Approximate values from a learned model for possibly hypothetical materials (not simulated directly):

ML-r2SCAN+rVV10 run on K2VCl6 (Immm) finished: electron band mass = 2.6 m0
ML-r2SCAN+rVV10 run on V4InBi3S16 (P-1, triclinic) finished: electron band mass = 4 m0
ML-r2SCAN+U run on GeTiO4 (P2/c, monoclinic) finished: electron band mass = 1.6 m0
ML-r2SCAN+U+rVV10 run on Mg11Mn7V6O24 (P-4m2) finished: electron band mass = 0.5 m0
ML-DFT (r2SCAN) run on Os4ZnAl6Si (P4mm, tetragonal) finished: electron band mass = 0.7 m0
ML-DFT (r2SCAN) run on Sc3NSe3 (P21/c) finished: electron band mass = 1.7 m0
ML-r2SCAN+U run on CaF3 (P21/c, monoclinic) finished: electron band mass = 12 m0
ML-DFT (r2SCAN) run on Rb8Li8PdRu7O24 (Pm, monoclinic) finished: electron band mass = 19 m0
ML-r2SCAN+rVV10 run on H24C33SNO5F5 (C2/c, monoclinic) finished: electron band mass = 11 m0
ML-DFT (r2SCAN) run on Rb3K4AgF8 (C2/m, monoclinic) finished: electron band mass = 0.6 m0
ML-r2SCAN+rVV10 run on HfNbONS2 (R3m, rhombohedral) finished: electron band mass = 0.9 m0
ML-r2SCAN+rVV10 run on Cs2KSbBr6 (Fm-3m, cubic) finished: electron band mass = 0.6 m0
ML-r2SCAN+rVV10, without spin-orbit coupling, over all directions run on lithium propanoate (P21/c, monoclinic) finished: electron band mass = 4 m0
ML-DFT (r2SCAN) run on Cd6Ga3Si2P3O22 (P-3, trigonal) finished: electron band mass = 0.4 m0
ML-DFT (r2SCAN) run on K4Ge2O[Ti4O8(OH)]2 (C2/c) finished: electron band mass = 10 m0
ML-r2SCAN+rVV10 run on C14H18BrNO2 (P-1) finished: electron band mass = 7 m0
ML-r2SCAN+rVV10 run on Ge5H10F2O2 (Cc, monoclinic) finished: electron band mass = 1.5 m0
ML-r2SCAN+rVV10 run on Ba2RuO2F4 (C2/m) finished: electron band mass = 8 m0
ML-DFT (r2SCAN) run on Hf7SnO16 (I-4m2) finished: electron band mass = 0.9 m0
ML-r2SCAN+rVV10 run on C7H5AgN2 (P21/c, monoclinic) finished: electron band mass = 3 m0
ML-DFT (r2SCAN) run on CsAl(NH2)4 (C2/c) finished: electron band mass = 0.4 m0
ML-DFT (r2SCAN) run on BaLu6Ge7O24 (P21/m) finished: electron band mass = 0.5 m0
ML-r2SCAN+rVV10 run on CsRbAu2Se2 (Amm2) finished: electron band mass = 0.5 m0
ML-r2SCAN+U run on PdBeF4 (Pmn21, orthorhombic) finished: electron band mass = 10 m0
ML-DFT (r2SCAN) run on CaAl3SiP3O15 (P-1, triclinic) finished: electron band mass = 0.5 m0
ML-r2SCAN+U+rVV10 run on CsSrMnCl6 (C2, monoclinic) finished: electron band mass = 12 m0
ML-r2SCAN+rVV10 run on K2HfCl6 (P21/c) finished: electron band mass = 4 m0
ML-DFT (r2SCAN) run on NaP3 (C2/m, monoclinic) finished: electron band mass = 0.6 m0
ML-r2SCAN+U+rVV10 run on RbMnBr2Cl (P4/mmm, tetragonal) finished: electron band mass = 0.4 m0
ML-DFT (r2SCAN) run on AgCuAl2O4 (P-6m2) finished: electron band mass = 0.7 m0
ML-r2SCAN+rVV10 run on K2RuBr6 (C2/m, monoclinic) finished: electron band mass = 8 m0
ML-DFT (r2SCAN) run on CeYPaO6 (Imm2, orthorhombic) finished: electron band mass = 12 m0